ML estimates for known or invented materials (not simulated directly).

ML-r²SCAN+rVV10 run on monoclinic Se6H2InO2F5 (P2_1) finished: estimated energy gap = 2.11 eV
ML-r²SCAN run on TlBiP2S6 (P21) (remark: without LO-TO splitting) finished: ω_max(Γ) = 631 1/cm
ML-r²SCAN run on orthorhombic TiGaFe4Si3Sn3 (Amm2) finished: estimated energy gap = 0.00 eV
ML-r²SCAN run on Sb3Ni on an Al2O3 substrate, with 7 O/nm² at the interface (remark: a learned potential made the glass) finished: work of separation with slabs frozen at the interface geometry = 1.92 J/m^2
ML-r²SCAN run on Ca2Mg2P2O (I4/mmm), at 300 K finished: isotopically pure κph = 8.3 W/m·K
ML-r²SCAN run on ZnGa4As4S (Pmc21) finished: valence-band hole effective mass = 0.41 m₀
ML-r²SCAN run on a-Te48Nb39Se13 (remark: a learned potential made the glass) finished: static dielectric constant = 19.2
ML-HSE06 run on orthorhombic Al5As3Se3 (Pmm2), Vac_Se (remark: further charges may be stable) finished: (-1/0) CTL above the VBM = 1.46 eV
ML-r²SCAN+rVV10 run on NbRu3SnSb3 (R3) finished: estimated energy gap = 0.08 eV
ML-r²SCAN+rVV10 with HSE06 band edges run on VFeSb(110) with a K2PdCl4(001) overlayer finished: valence band offset of K2PdCl4 with respect to VFeSb = -1.76 eV
ML-r²SCAN with HSE06 band edges run on Zr5Ge3 on diamond(001) (remark: this method failed a lab check) finished: n-type Schottky barrier = 3.97 eV
ML-r²SCAN run on Ba5Sr5Ca6 (P3) finished: estimated energy gap = 0.00 eV
ML-r²SCAN+rVV10 run on amorphous GeO2-doped Y2O3 (9.5 mol% GeO2) (remark: a learned potential made the glass) finished: volumetric mass density = 5.09 g/cm³
ML-r²SCAN+rVV10 run on amorphous Hf60Y21Si19 oxide (remark: a learned potential made the glass) finished: volumetric mass density = 7.30 g/cm³
ML-r²SCAN run on orthorhombic Zr3InN (Cmcm), neutral Vac_N, N-rich regime finished: defect formation enthalpy ΔHf = 4.76 eV
ML-r²SCAN with HSE06 band edges run on rhombohedral Sr4SnSe2S3 (R-3m), S_Se (remark: further charges may be stable) finished: (0/+1) CTL above the VBM = 0.01 eV
ML-r²SCAN run on (20-23) hexagonal Yb5Si3 surface (P6_3/mcm) finished: E_ads(Cl) from r2SCAN = -3.10 eV
ML-r²SCAN with HSE06 band edges run on monoclinic Gd24BiGa7O48 (Cm), Ga_Bi (remark: further charges may be stable) finished: (0/+1) CTL above the VBM = 0.84 eV
ML-r²SCAN run on In10As4Ge (R-3m) finished: G = 21.7 GPa
ML-r²SCAN with HSE06 band edges run on InGaP2(110) covered by Hf2Ga3 (remark: this method failed a lab check) finished: n-type Schottky barrier = 0.76 eV
ML-r²SCAN run on (10-10) hexagonal Rb3As surface (P6_3/mmc) finished: E_ads(H) from r2SCAN = -0.09 eV
ML-GGA-PBEsol run on Na3FrBe2F8 (C2/c) finished: G = 16.3 GPa
ML-r²SCAN+rVV10 run on a-Nb2O5-Ta2O5 (48 mol% Ta2O5, balance Nb2O5) (remark: a learned potential made the glass) finished: Young's modulus E = 75 GPa
ML-r²SCAN+rVV10 run on (110) cubic HgIn2Te4 surface (P2_13) finished: surface energy = 0.39 J/m^2
ML-r²SCAN run on Lu2AlZn4Ge3 (Pm) finished: bulk elastic modulus = 86 GPa
ML-r²SCAN+rVV10 run on monoclinic BaMgSe2 (C2/m) finished: valence-band hole effective mass = 0.92 m₀
an ML model of a dielectric-dependent hybrid with spin–orbit coupling run on β-In0.25Ga1.75O3/β-Al0.75In0.5Ga0.75O3 on β-Al0.5Ga1.5O3(−201) (remark: this method failed a lab check) finished: valence band offset of β-In0.25Ga1.75O3 with respect to β-Al0.75In0.5Ga0.75O3 = -0.16 eV
ML-r²SCAN+D3 run on a-Se53Te22Ga16As9 (remark: a learned potential made the glass) finished: estimated Eg (without band tails) = 1.20 eV
ML-r²SCAN run on a-Si0.7La0.24Sr0.06O1.03N0.53 (remark: a learned potential made the glass) finished: form. energy = -2.47 eV per atom
ML-r²SCAN+rVV10 run on trigonal NiW2O7 (P-3) finished: G = 58 GPa
ML-r²SCAN run on rhombohedral YAl3Se6 (R3) finished: G = 30.2 GPa
ML-r²SCAN+U run on monoclinic BaLaCrMoO6 (Pc) finished: estimated energy gap = 1.12 eV